{"compound": "Sn2Ge2PbS13", "space_group": "#62", "system": "at 300 K", "method": "ML-r2SCAN+rVV10", "kL (no isotope scattering) [W/(m K)]": 0.80}
{"compound": "Ni4Ta2O9 (nickel tantalum oxide)", "space_group": "#165", "system": "at 300 K", "method": "ML-r2SCAN+U", "kL (no isotope scattering) [W/(m K)]": 8.1}
{"compound": "Li3Hf2Mo6RuO16", "space_group": "C2/m", "system": "at 300 K", "method": "ML-r²SCAN", "kL (no isotope scattering) [W/(m K)]": 9.7}
{"compound": "GeB4CP4", "space_group": "#160", "system": "temperature: 300", "method": "ML-r²SCAN", "lattice contribution to the thermal conductivity at room temperature (directional average, single isotope per element, r2SCAN + BTE) [W/(m K)]": 228}
{"compound": "Ba2BiRuO6 (barium bismuth ruthenium oxide)", "space_group": "#225", "system": "at 300 K", "method": "ML-r²SCAN", "kL (no isotope scattering) [W/(m K)]": 2.35}
{"compound": "ZnIn2S4 (zinc indium sulfide)", "space_group": "#82", "method": "ML-r²SCAN", "lattice contribution to the thermal conductivity at room temperature (directional average, single isotope per element, r2SCAN + BTE) [W/(m K)]": 8.2}
{"compound": "YAl3N4 (yttrium aluminum nitride)", "space_group": "#8", "system": "temperature: 300", "method": "ML-r²SCAN", "lattice contribution to the thermal conductivity at room temperature (directional average, single isotope per element, r2SCAN + BTE) [W/(m K)]": 27.1}
{"compound": "Cs4Na2Zn12Cu3As11", "space_group": "#63", "method": "ML-r²SCAN", "lattice contribution to the thermal conductivity at room temperature (directional average, single isotope per element, r2SCAN + BTE) [W/(m K)]": 1.06}
{"compound": "BaCuSiTe3", "space_group": "#7", "system": "temperature: 300", "method": "ML-r2SCAN+rVV10", "lattice contribution to the thermal conductivity at room temperature (directional average, single isotope per element, r2SCAN + BTE) [W/(m K)]": 0.40}
{"compound": "Sc3BiO6 (scandium bismuth oxide)", "space_group": "#148", "method": "ML-r²SCAN", "lattice contribution to the thermal conductivity at room temperature (directional average, single isotope per element, r2SCAN + BTE) [W/(m K)]": 3.5}
{"compound": "MgBa2O3 (magnesium barium oxide)", "space_group": "#44", "system": "at 300 K", "method": "ML-r²SCAN", "kL (no isotope scattering) [W/(m K)]": 3.3}
{"compound": "SrTiO3 (strontium titanium oxide)", "space_group": "#14", "system": "at 300 K", "method": "ML-r²SCAN", "kL (no isotope scattering) [W/(m K)]": 2.29}